Estimates, from a fitted model

Columns: ML-estimated fundamental band gap [eV]; ML-estimated bulk modulus B [GPa]; ML-estimated melting point [K]; ML-estimated average volume per atom [Å³]
KInW2S6: 1.58, 28, 1274, 24
Zn0.95Mn0.05Se: 2.74, 64, 1626, 23
KPPbO4: 4.45, 36, 1142, 15.5
Sr2Mg(FeO3)2: 2.24, 130, 1761, 12.9
Rb2Gd4Cu3.84Zn0.16O9: 2.89, 90, 1584, 16.3
ErNi0.95V0.05O3: 0.68, 190, 1790, 10.5
In0.29Ga0.71As: 1.04, 68, 1286, 24
Ga1.25In0.75Te2Se: 1.31, 33, 1028, 31
H4Pb3C4N4O4 (Pbcn, #60): 3.70, 32, 730, 12.9
Hg3As2Se8: 1.57, 27, 738, 27
Al0.7In0.3As: 2.02, 71, 1487, 24
ScCN2: 3.42, 100, 1640, 12.5
BaSi2S5: 4.23, 31, 1248, 25
Yb4Ti(SeO)4 (C2/m, #12): 0.81, 90, 1723, 17.9
CdS0.97Se0.03: 2.38, 60, 1640, 25
CsSn0.7Ge0.3Br3 (R3m, #160): 1.99, 16, 733, 38
ZnHg3(OCl2)2: 2.79, 32, 701, 22
PrH3: 2.20, 75, 1357, 10.9
CuMg(CN)4: 4.31, 41, 774, 18.0
Na3.8FeH0.2O3: 2.09, 51, 1134, 14.7
NaCs4.92K0.08P2S8: 3.51, 17, 954, 32
TaBiS4: 1.00, 42, 1247, 23
NaPSe2: 2.07, 21, 712, 25
Tl6Zn9Sn6PtS26: 2.17, 32, 1050, 25